amorphous Si64Y30Ca6 oxynitride with 20% N / ML-r2SCAN+rVV10 (remark: a learned potential made the glass) / tensile modulus 103 GPa
Ru2PdP (space group Cmcm, no. 63) / ML-DFT (r2SCAN) / incompressibility 238 GPa